Estimates for ideal, clean interfaces

Calculations on cubic RuSi(100) grown on rutile CoF2(100) with ML-r2SCAN+rVV10 yield an ideal work of separation of 0.85 J/m^2.